Estimated by a model fitted to DFT

ferroelectric orthorhombic HfO2, (Cu_Hf–H_i) defect complex by ML-HSE06 (remark: shallow levels aren't counted) -> transition level above valence band (0/-1) 1.63 eV
wurtzite AlN [P63mc], C on Al's site next to a vacancy of N by surrogate HSE06 (remark: shallow levels aren't counted) -> transition level above valence band (+2/+1) 2.88 eV
diamond cubic Si [Fd-3m], vacancy of Si next to interstitial Fe by ML-HSE06 (remark: shallow levels aren't counted) -> transition level above valence band (+1/0) 0.12 eV
4H-SiC [P63mc], Al on Si's site next to In on Si's site by surrogate HSE06 (remark: shallow levels aren't counted) -> transition level above valence band (0/-1) 0.35 eV
wurtzite GaN [P63mc], interstitial Co next to interstitial Ga by surrogate HSE06 (remark: shallow levels aren't counted) -> transition level above valence band (+4/+2) 1.4 eV
α-quartz SiO2 [P3_221, no. 154], (N_O–Be_i) defect complex by estimated HSE06 (remark: shallow levels aren't counted) -> transition level above valence band (+2/+1) 0.32 eV
β-Ga2O3, (Al_Ga–Mo_Ga) defect complex by ML-HSE06 (remark: shallow levels aren't counted) -> transition level above valence band (+2/+1) 2.04 eV
InGaZnO4 [P2/m], Fe on In's site next to a vacancy of Ga, an ordered alloy by estimated HSE06 (remark: shallow levels aren't counted) -> transition level above valence band (0/-2) 1.66 eV